Rough figures, taken from calculations and perturbed at random.

Using approximate r2SCAN, we find that the segregation energy at the most favorable site for Sr in W at 850 K is -3.20 eV.
Within approximate HSE06, the 3D migration barrier for interstitial Br diffusion in diamond-cubic C (Fd$\bar{3}$m, 1- charge state) (remark: r2SCAN's barrier changed by +0.36 eV from the smaller supercell to the larger, so it may not be converged in the cell's size) comes to 6.1 eV.
At the approximate HSE06+SOC level, the conduction band discontinuity ΔE$_{c}$ (positive if higher in Zn$_{0.375}$Mg$_{0.625}$Te) for a MgSe$_{0.3125}$Te$_{0.6875}$/Zn$_{0.375}$Mg$_{0.625}$Te heterostructure (substrate: Zn$_{0.375}$Mg$_{0.625}$Te(001)) is about 0.09 eV.
With the approximate HSE06 functional, the highest TS energy among impurity hops for C migration by the vacancy mechanism in TiO2 (I41/amd, anatase, on O's site, paired with a vacancy of O, charge 0) works out to 1.41 eV.
The entry for P on S's site next to interstitial H in 2H-MoS2 (P63/mmc) records the approximate HSE06 pair binding energy (positive means attraction) for neutral pair from neutral constituents as 2.5 eV.
The approximate r2SCAN value of the upper bound to the energy barrier for 2D migration in the (0 0 1) plane for interstitial Sn diffusion in ordered crystalline InGaZnO$_{4}$ (P2/m, 4+ charge state) (remark: In r2SCAN a form with the displaced host atom further from the guest, or the host further rearranged, lies up to 0.9 eV below the lowest compact form) is about 2.2 eV.
At the approximate r2SCAN level, the ΔG$_{seg}$ (bulk → GB) for Cr-doped Pt at 900 K is 0.27 eV.
Within approximate r2SCAN, the E$_{m}$ along [0 1 0] for interstitial Ge diffusion in β-Ga$_{2}$O$_{3}$ (C2/m, 2+ charge state) comes to about 0.5 eV.
The approximate r2SCAN result for the E(0/+3) - E$_{VBM}$ of N on O's site next to interstitial H in cubic Y2O3 (Ia-3) is about 0.8 eV.
Approximate HSE06 predicts the pair binding energy (positive means attraction) for neutral pair from neutral constituents for a Cu interstitial defect complexed with Ge on a lattice site in Si to be -0.08 eV.
Evaluating the energy at the substitutional site in the second Ge atomic layer relative to the main interface site for the GaAs/Ge(110) heterojunction with Pb replacing an interfacial Ge atom (1.46×10¹⁴/cm²) with approximate HSE06 gives about 0.02 eV.
